These calculated values have been blurred a little, so none is exact

We ran approximate HSE06 on the Be_Si-Cl_C complex in 4H-SiC [P63mc, No. 186] and found that its pairing energy for (Be_Si–Cl_C) (q = 0) from Be_Si (q = -2) + Cl_C (q = +2) (positive means attraction) is 3.92 eV. We ran approximate HSE06 on the F_O-Y_Hf complex in HfO2 [Pca21, No. 29] and found that its charge-state transition level (0/2-) referenced to the VBM is 5.64 eV.